Estimates, from a fitted model

For each compound: ML-estimated fundamental gap [eV]; ML-estimated melting point [K]; ML-estimated highest optical phonon frequency [cm⁻¹]; ML-estimated rigidity modulus [GPa]; ML-estimated thermal conductivity λ [W m⁻¹ K⁻¹]
NbBiS2.32Se1.68 0.8 1109 390 20.2 1.34
K0.95Rb0.05NbSi2O7 4.5 1581 1200 42.2 1.94
PbZn0.11Sb1.89Te4 0.30 825 150 19.1 0.75
K4 Li6 Mg2 O10 Te1 4.5 1280 700 37.1 1.55
ZrTeO3 3.1 1570 740 41.9 2.73
Bi0.03Ce2.97MoO7 2.0 2096 750 53 1.91
Cl3 In1 5.1 681 310 7.8 1.69
Ga1 Li1 Ni2 O4 3.6 1915 640 84 9.4
trigonal Ba1.664Sr0.1H2.529I (P-3m1, No. 164) 3.0 1108 890 17.3 1.51
tetragonal Cl1 La1 O4 Sc2 (P4/mmm, No. 123) 5.2 2116 660 49.6 3.68
Se0.9Hg0.1 1.7 561 260 11.0 0.66
Ge3 Rb2 Se8 Zn1 2.3 901 320 11.3 0.71
Gd1.8La0.2S3 2.3 1903 330 37.5 1.25
Er2 P4 S16 Zn3 2.9 1125 590 18.4 1.35
As2 Eu1 Mg2 1.2 1737 260 37.0 4.72
Eu2 In4 O10 Ti1 2.6 1893 700 64 2.23
Ge0.518Si0.222V0.21O2 3.4 1234 1100 33.9 3.42
C2O4N4S2.98Se0.02 3.2 359 2100 5.6 2.69
SbP0.8V0.2OCl8 2.4 335 920 4.96 0.80
Cs2Ga3Cu0.9Ag0.1Te6 1.1 995 240 12.4 0.71
Sr0.85Ba0.15Li4B2O6 6.5 1380 1300 36.7 2.23
Ga1 Nb4 O8 0.40 1884 790 79 2.36
Ba0.96Mg0.04PrFe2O5.91 1.5 1723 640 78 5.2
Bi6 Fe1 Pb4 S14 0.77 1022 300 19.3 0.62